Surrogate-model predictions

estimated HSE gives Cr_i-Cr_i in 4H-SiC a binding energy of the complex for E_F at the VBM (positive means attraction) of -0.97 eV. ML-HSE predicts that Li_i-Cu_i in Ge-I has a binding energy of the complex for (Cu_i-Li_i)[0] from Cu_i[1+] + Li_i[1+] + 2 e⁻ (positive means attraction) of 0.08 eV.